crystal; symmetry; functional; result
Cs2RbHfTi2F15; Cmcm; ML-r2SCAN+U and HSE06; normal-incidence reflectivity from ε∞ 0.0373
potassium tetrasilicate (K2Si4O9); P-421m; ML-DFT-HSE06; predicted Eg (with SOC) 6.49 eV
ordered In0.75Ga0.25Sb; P-4; ML-r2SCAN+rVV10; average volume per atom 33.2 Å3/atom
Ca4Ni2Ag3; P2/m; ML-DFT-r2SCAN; bandwidth of hyperbolic dispersion 0.000 eV